Machine-learning estimates, not calculations

Task: estimate the ML-estimated HSE result for an In atom occupying a Zn lattice site adjacent to a Ni atom occupying a Zn lattice site (In_Zn–Ni_Zn) in wurtzite ZnO (P6₃mc).
Answer: association energy ((In_Zn–Ni_Zn) (q = +1) from In_Zn (q = +1) + Ni_Zn (q = 0), energy released on pairing) -0.03 eV

Q: What does ML-estimated HSE give for Re on Ti's site next to Ti on O's site in tetragonal SrTiO3 (I4/mcm)?
A: The association energy ((Re_Ti–Ti_O) (q = +1) from Re_Ti (q = 0) + Ti_O (q = +1), energy released on pairing) is 1.19 eV.

Task: estimate the surrogate HSE result for B on In's site next to Na on Ga's site in InGaZnO4 (P2/m) (an ordered alloy).
Answer: association energy ((B_In–Na_Ga) (q = +2) from B_In (q = +1) + Na_Ga (q = +1), energy released on pairing) 1.06 eV

Task: estimate the ML-HSE result for a F atom occupying an O lattice site adjacent to a Ti atom occupying a Si lattice site (F_O–Ti_Si) in sinoite (Si₂N₂O).
Answer: association energy ((F_O–Ti_Si) (q = +1) from F_O (q = +1) + Ti_Si (q = 0), energy released on pairing) 0.6 eV

Task: estimate the estimated HSE result for an Y atom occupying a Si lattice site adjacent to a Zr atom occupying a Si lattice site (Y_Si–Zr_Si) in α-quartz SiO₂.
Answer: association energy (neutral defects, energy released on pairing) 0.42 eV

Q: What does surrogate HSE give for a Be atom occupying a Ca lattice site adjacent to a C atom occupying a Ca lattice site (Be_Ca–C_Ca) in fluorite CaF₂?
A: The association energy (neutral defects, energy released on pairing) is 1.29 eV.

Q: What does ML-HSE give for a B atom occupying an Al lattice site adjacent to a Sn atom occupying an Al lattice site (B_Al–Sn_Al) in wurtzite AlN?
A: The association energy (Fermi level in the middle of the gap, energy released on pairing) is 0.21 eV.

Task: estimate the estimated HSE result for a vacancy of O next to interstitial F in bixbyite In2O3 (Ia-3).
Answer: association energy ((V_O–Fᵢ) (q = +1) from V_O (q = +2) + Fᵢ (q = -1), energy released on pairing) 1.51 eV

Task: estimate the ML-predicted HSE result for an Al atom occupying a B lattice site adjacent to an O atom occupying a N lattice site (Al_B–O_N) in h-BN (P6₃/mmc).
Answer: association energy (Fermi level at the valence band maximum, energy released on pairing) 1.15 eV

Q: What does surrogate HSE give for a W atom occupying an Al lattice site adjacent to an interstitial Cu atom (W_Al–Cuᵢ) in alpha-Al₂O₃ (R3̄c)?
A: The association energy (Fermi level in the middle of the gap, energy released on pairing) is 0.16 eV.

Task: estimate the surrogate HSE result for Ag on Hf's site next to Ba on Hf's site in monoclinic HfO2 (P21/c).
Answer: association energy (Fermi level at the host's own trapped hole's level, energy released on pairing) 0.49 eV

Task: estimate the ML-HSE result for a La atom occupying a Ga lattice site adjacent to a Zn atom occupying a Ga lattice site (La_Ga–Zn_Ga) in zinc blende GaP.
Answer: association energy ((La_Ga–Zn_Ga) (q = -1) from La_Ga (q = 0) + Zn_Ga (q = -1), energy released on pairing) 0.06 eV

Task: estimate the ML-HSE result for a Ge atom occupying a La lattice site adjacent to an interstitial Fe atom (Ge_La–Feᵢ) in hexagonal La₂O₃ (P3̄m1).
Answer: association energy ((Ge_La–Feᵢ) (q = -3) from Ge_La (q = -3) + Feᵢ (q = 0), energy released on pairing) 1.17 eV

Task: estimate the ML-HSE result for a Ga atom occupying a Si lattice site adjacent to a Re atom occupying a Hf lattice site (Ga_Si–Re_Hf) in hafnon (HfSiO₄).
Answer: association energy (neutral defects, energy released on pairing) 3.8 eV

Task: estimate the ML-estimated HSE result for an interstitial H atom adjacent to an interstitial Li atom (Hᵢ–Liᵢ) in β-Ga₂O₃ (C2/m).
Answer: association energy (Fermi level at the conduction band minimum, energy released on pairing) 0.03 eV

Task: estimate the estimated HSE result for a C atom occupying a Si lattice site adjacent to a Sc atom occupying a Si lattice site (C_Si–Sc_Si) in zinc blende SiGe (alloy in an ordered configuration).
Answer: association energy (neutral defects, energy released on pairing) 0.24 eV